Estimated by a model fitted to DFT

## m-HfO2, W on the Hf sublattice and the P-on-O substitution on neighbouring sites
surrogate HSE06 results
remark: shallow levels aren't counted
ε(+5/+1) referenced to the valence band edge: 1.82 eV

## 4H-SiC, Ga at a Si site paired with Sc at a C site
surrogate HSE06 results
binding energy in the neutral charge state: 2.04 eV